To the reader: each result here is what a machine-learned model estimates the named functional would give, not a calculation or measurement. Some random noise has been added.

Here the binding energy (positive if they attract) (between neutral defects) for H on Se's site next to Ni on W's site in 2H-WSe2 (P63/mmc) is given by surrogate HSE06 as 1.8 eV.
In the case of a bromine substitutional on germanium paired with a vanadium substitutional on silicon in zinc-blende SiGe (ordered alloy structure), the E_bind (neutral pair from neutral constituents, positive if bound) from surrogate HSE06 is 1.83 eV.
This section concerns Sn(100) deposited over N at a coverage of 1/3 ML on Ta-terminated aluminium diboride-structured TaB$_{2}$(0001) (remark: this method has passed no lab check, and failed one on pairs that react), whose relaxed work of separation (impurity left on the energetically preferred surface) in surrogate r2SCAN+rVV10 is 2.4 J m⁻².
Checked the surrogate r2SCAN+rVV10 film-substrate work of separation (including relaxation, with the impurity remaining on the surface where it is more stable) for ZrO$_{2}$(100) (polar orthorhombic hafnia type) covered first with C at an areal density of 10.7 nm^-2 and then with Rh(001) (remark: this method failed a lab check: a work of adhesion's change between two substrates) and got 0.7 J m⁻².
